Machine-learned estimates follow: all values approximate what the named method would give, and none is a calculation or measurement. Some random noise has been added.

For the In(101)/B-ended TaB2(0001) (aluminium diboride structure) interface after the addition of 9.4 atoms/nm² of Mn (remark: not checked against measurements), ML-estimated r2SCAN gives the film-substrate work of separation (including relaxation, with the impurity remaining on the surface where it is more stable) as 2.4 J/m².
Applied to Ni(001) deposited over N at 0.56 monolayer coverage on SiC(110) (zinc blende structure) (remark: this method failed its lab check), ML-estimated r2SCAN+rVV10 gives the relaxed film-substrate work of separation as 2.58 J/m².
ML-estimated r2SCAN | TiAl(101) deposited over 6.9 atoms/nm² of Ti on rhombohedral trifluoride-type AlF3(01-12) (remark: not checked against measurements) | work of separation after relaxation | about 1.08 J/m²
For the Pb(111)/YF3(111) (β-YF3 structure) interface with N at a dose of 4.2e14 cm^-2 (remark: this method failed a lab check: a work of adhesion's change between two substrates), the relaxed separation work expected from ML-estimated r2SCAN+rVV10 is 0.8 J/m2.
The predicted relaxed adhesion energy (work per area to split the interface, minimized over which surface keeps the impurity) for the interface between V(110) and La2SiO5(-101) (X1 oxyorthosilicate structure) containing Al at 8.3 atoms per nm² (remark: not checked against measurements), using ML-estimated r2SCAN, is 1.2 J/m2.
This section concerns Sn(100) bonded to YF3(001) (β-YF3 structure) with 9.2e14 atoms/cm² of Cl in between (remark: this method failed a lab check: a work of adhesion's change between two substrates), whose separation energy per unit area (after relaxation, impurity kept on the side that minimizes the energy) in ML-estimated r2SCAN+rVV10 is about 0.5 J/m2.
Q: What is the ML-estimated r2SCAN+rVV10 film-substrate work of separation (including relaxation, with the impurity remaining on the surface where it is more stable) for a film of Be(0001) on aluminium diboride-type YB2(10-11) with Ti at a coverage of 1/3 ML at the interface (remark: this method has passed no lab check, and failed one on pairs that react)? A: 3.29 J/m2.
The work of separation (relaxed separated slabs minus the joined interface, per unit area, with the impurity on its preferred side) for the Ir(001)/ZrSiO4(100) (zircon structure) junction incorporating an amount of Ti equivalent to 0.69 ML (remark: this method failed a lab check: a work of adhesion's change between two substrates), according to ML-estimated r2SCAN+rVV10, is 2.0 J/m².
